Estimates, from a fitted model

# ML-estimated bulk modulus B [GPa]; ML-estimated highest optical phonon frequency [cm-1]
SmSeI: 24.8 188
TbIrIn5: 84 191
Ge$_{0.11}$Si$_{0.89}$: 93 515
Ba2BiPbIO5: 55 600
PrAlAu: 86 259
KSAsO$_{7}$: 39.1 1212
Na$_{4}$B$_{24}$: 132 1260
Ge2Rh: 151 270
Ba4Ca9Ga7CN17: 91 996
BiPS$_{0.1}$O$_{3.9}$: 71 1089
BrFeS: 21.6 428
Zr$_{2}$Y$_{2}$O$_{7}$: 167 781
Zn7Hg2S9: 72 347
Bi$_{2}$In$_{4}$O$_{9}$: 117 709
ZrAsTe: 89 247
MgSi$_{3}$Ni$_{3}$: 148 443
Cr2PdSSe6: 34.7 365
Mn$_{0.97}$Sc$_{0.03}$Co: 172 284
Cr$_{1.98}$Sn$_{0.02}$W$_{2}$O$_{7}$: 208 746
Gd$_{2}$K$_{3}$I$_{9}$: 13.1 160
Sc$_{5}$O$_{4}$: 154 507
Ir$_{0.0485}$Pt$_{0.9215}$Se$_{2}$: 51 231
CsC$_{0.9}$Ti$_{0.1}$N$_{5}$H: 17.5 3347
Sb0.8Pd0.2: 72 170
Bi$_{2}$Sr: 40.4 118
AlH$_{2}$N: 34.9 2582
HfMoGe0.96Al0.04 (space group Pnma): 177 308
Cd$_{3}$Hg$_{6}$Se$_{12}$Rh$_{2}$: 52 231
MnCs$_{6}$Sb$_{4}$C$_{2}$S$_{6}$: 17.0 917
Ba$_{6}$B$_{10}$O$_{21}$: 49.4 1491
Hf$_{2}$Se$_{3}$: 73 225
Ir$_{3}$Mo$_{7}$: 312 281